Compound, Space group, Case, Functional, Specific surface energy [J/m²]
Ba3Mo2O9, P63/mmc, (10-10) surface, ML-r²SCAN, 0.48
RhGa2Al, Cmcm, (010) surface, ML-r²SCAN, 1.17
Ag15Sr2K2, "R-3m, no. 166", (11-23) face, ML-PBEsol, 0.73
HfTiMnRu, F-43m, (311) surface, ML-r²SCAN, 2.26